Rough figures, taken from calculations and perturbed at random

- 4H-SiC (space group P6₃mc), pair made of a C-on-Si antisite and a vanadium-for-Si substitution: approximate HSE06 transition level above valence band (0/-1) 2.04 eV
- monoclinic ZrO₂ (space group P2₁/c), Nb–vacancy complex (Nb_{Zr}–V_{O}): approximate HSE06 transition level above valence band (-1/-2) 4.85 eV
- HfSiO₄ (space group I4₁/amd), N–Si complex (N_{O}–Si_{Hf}): approximate HSE06 transition level above valence band (+1/0) 2.13 eV
- ferroelectric orthorhombic HfO₂, Al–H complex (Al_{Hf}–Hᵢ): approximate HSE06 transition level above valence band (+1/0) -0.01 eV